Estimates, from a fitted model

For each compound: ML-estimated stiffness coefficient C44 [GPa]; ML-estimated enthalpy of formation [eV/atom]; ML-estimated rigidity [GPa]; ML-estimated highest phonon frequency [cm-1]; ML-estimated melting point [kelvin]
Mn2.4Pt1.6, 99 -0.44 76 250 1700
OS, 4.64 -0.85 6.5 950 290
Mg0.4Cd0.6 (P63/mmc, #194), 17.2 -0.08 19.3 210 720
ordered Cs0.5K0.5Cl (Fm-3m, #225), 5.0 -2.27 8.3 140 940
V0.95Sc0.05N, 134 -1.19 148 480 2500
MoN4Pr, 51 -0.72 61 1100 1600
SiZn2, 53 -0.06 51 260 990
Zn3Gd2Si3O12, 43.9 -2.99 49.3 970 1700
AgF2Na, 13.1 -2.02 17.1 310 870
Cd2Sn (Fm-3m, #225), 16.0 -0.01 15.7 110 530
Mo3Sb5.96Te1.04 (Im-3m, #229), 70 -0.15 62 270 1500
Cu0.89Au0.11, 73 -0.03 49.8 240 1300
CoAl1.8Ga0.2O4, 134 -2.80 100 780 2100
BrHO3, 11.3 -0.25 11.4 1800 370
Fe0.26Co0.74, 121 -0.07 78 280 1700
AlCu2Hf, 75 -0.37 59 260 1600
S8W2Zr, 15.7 -0.76 14.8 540 1100
Dy2O7Zr2, 92 -3.83 92 780 2500
PtRhV, 159 -0.41 131 240 1900
Ca3MgNb2O9 (Pm-3m), 85 -3.20 85 840 2100
PbMg0.28Nb0.72O3, 64 -2.29 52 820 1500
Ag0.96Cu0.04, 47.7 0.01 31.3 180 1200
AlAs3SbTe9Tl9, 11.2 -0.24 8.4 270 670
CsSr, 2.96 0.00 1.86 120 550